# A fitted model's guesses for known or invented materials (not simulated directly)

## Sr2CaDyMg8 (space group Amm2)
ML-r²SCAN results
formation energy from the elements: -0.04 eV/atom

## ScSe (100) (Fm-3m)/B₆P (0001) (R-3m) interface, fit 3
ML-r2SCAN+rVV10 with HSE06 band edges results
remark: this method failed a lab check
n-type barrier height: 1.40 eV

## amorphous In₂O₃-ZnO-GeO₂-WO₃ (17.6 mol% ZnO, 14.4 mol% GeO₂ and 8 mol% WO₃, balance In₂O₃)
ML-r2SCAN+rVV10 results
remark: a learned potential made the glass
modulus of elasticity: 101 GPa

## W(110) on MgF2(110) (rutile structure)
ML-r2SCAN+rVV10 results
remark: this method failed a lab check
work of separation: 0.74 J m⁻²

## Nb (100) contact to 1L-MoS₂
ML-r2SCAN+rVV10 with HSE06 band edges results
remark: this method failed a lab check
n-type barrier height: 0.85 eV

## RaAg4F12 (space group Im-3m)
ML-r²SCAN results
formation energy from the elements: -1.79 eV/atom

## YSn₃/Ga₂AsSb (001) metal-semiconductor junction
ML-r²SCAN results
energy per unit interface area: 0.03 J m⁻²

## triclinic C₆H₄O₂N₂ (space group P-1, #2)
ML-r2SCAN+rVV10 results
bulk modulus K: 15.3 GPa

## TiPtSi (space group Pnma)
ML-r²SCAN results
remark: without LO-TO splitting
ω_max(Γ): 436 cm^-1

## amorphous Al75Mg25 oxynitride with 50% N
ML-r2SCAN+rVV10 results
remark: a learned potential made the glass
modulus of elasticity: 179 GPa

## hexagonal SrAl₂SnC₃ (space group P6₃mc, #186)
ML-r2SCAN, averaged at 300 K, over all directions results
mean hole effective mass mh*: 0.80 m_0

## orthorhombic Pd₄AuIn₃ (space group Amm2, #38)
ML-r²SCAN results
ωp: 6.09 eV

## monoclinic K₂Bi₄O₇ (space group C2/c, #15)
ML-r²SCAN results
average lattice thermal conductivity κL at 300 K without isotope scattering (Boltzmann transport equation, r2SCAN): 0.96 W m⁻¹ K⁻¹

## monoclinic ZnMnPd₂O₆ (space group C2/c, #15)
ML-HSE06 results
predicted energy band gap: 1.81 eV

## trigonal CaZn₂AsP (space group P3m1, #156)
ML-r²SCAN results
mh: 0.39 m_0

## tetragonal Ta₃Cr₂Ru₂ (space group I4/mmm, #139)
ML-r²SCAN results
bulk modulus K: 247 GPa

## amorphous Al₀.₉Nd₀.₁O₁.₀₉N₀.₂₇/4H-SiC
ML-r2SCAN with hybrid band edges results
remark: a learned potential made the glass; this method failed a lab check; 4f levels left out
conduction band offset (Al₀.₉Nd₀.₁O₁.₀₉N₀.₂₇ relative to 4H-SiC): 0.76 eV

## monoclinic Y₅In₅Bi₂ (space group Pm, #6)
ML-r²SCAN results
ωp: 2.50 eV

## C20H18OSe (space group P21)
ML-HSE06 results
predicted energy band gap: 3.56 eV

## Mg6Zn12In3Ga2Ge4 (space group P-4m2)
ML-r²SCAN results
formation energy from the elements: -0.06 eV/atom

## orthorhombic Hf₂GeSi (space group Amm2, #38), neutral point defect V_Hf, hafnium chemical potential at its upper limit
ML-r²SCAN results
defect formation energy: 2.55 eV

## bilayer Lu₂CCl₂
ML-r2SCAN+rVV10 results
remark: this method failed a lab check
work of separation: 0.236 J m⁻²

## amorphous Zr₄₆B₃₈P₁₆
ML-r²SCAN results
remark: a learned potential made the glass
ΔE_form: -0.69 eV/atom

## rhombohedral MnFe₂Ti₂(VO₄)₆ (space group R-3, #148)
ML-r2SCAN+U and HSE06 results
high-frequency dielectric constant: 4.45

## monoclinic Li₂Pb₃NpS₆ (space group C2/m, #12)
ML-r²SCAN results
predicted energy band gap: 1.22 eV

## cubic MnRhZr₂ (space group Fm-3m, #225)
ML-r²SCAN results
ωp: 3.70 eV

## amorphous Ga81Zr19 oxide
ML-r²SCAN results
remark: a learned potential made the glass
ε(0): 13.3

## (11-20) trigonal BaMgPt₂O₆ surface (space group P-31m, #162)
ML-r²SCAN results
valence band maximum below the vacuum level: 5.14 eV

## MgCu2Si4Bi4O17 (space group P3)
ML-r2SCAN+U results
remark: without LO-TO splitting
ω_max(Γ): 1060 cm^-1

## rhombohedral H₇Si₁₄C₁₄O₃ (space group R-3, #148)
ML-PBE0 results
high-frequency dielectric constant: 3.89

## (111) monoclinic Ba₂BiTaO₆ surface
ML-r²SCAN results
valence band maximum below the vacuum level: 5.49 eV

## monoclinic LaNi₃P₂ (space group C2/m, #12)
ML-r²SCAN results
predicted energy band gap: 0.00 eV